# Approximate values from a learned model for real and hypothetical materials (not calculations)

When O vacancy hopping in tetragonal BeHgO₂ (P4₁2₁2) (ion charge: -2, path: the easiest) is calculated with ML-r2SCAN on a learned potential's paths, the migration energy is 0.9 eV.
When amorphous SiO2/HfO2 with an oxide layer of 75% Ho and 25% Y is calculated with ML-r²SCAN (remark: a learned potential made the glass; this method failed a lab check; the HfO2 is largely crystalline), the threshold voltage shift ΔV_th is -0.35 V.
When a neutral S vacancy in Ce2Sc6P2Pd6S9 (P-3m1) (S-rich) is calculated with ML-r²SCAN, the E_f is 3.6 eV.
We ran ML-r2SCAN+rVV10 on Cs₂O(0001) (R3̄m) on an InP(110) (F4̄3m) substrate (remark: this method failed a lab check) and found that its W_sep is 0.3 J m-2.
When CaO₂H₂(0001) (P3̄m1) on a PrCuS₂(001) (P2₁/c) substrate is calculated with ML-r2SCAN+rVV10 (remark: this method failed a lab check), the W_sep is 0.5 J m-2.
We ran ML-r2SCAN with HSE06 band edges on the interface between PtSi and N-terminated diamond(001) (remark: this method failed a lab check) and found that its electron barrier height is 3.3 eV.
When the interface between Ir(111) and Mo₂C(101) is calculated with ML-r2SCAN+rVV10 (remark: this method failed a lab check), the W_sep is 4.5 J m-2.
When Ag on Cd's site in Cu2CdSiTe4 (I-42m) is calculated with ML-DD-RSH-CAM (remark: further charges may be stable), the transition level ε(0/-) measured from the VBM is 0.0 eV.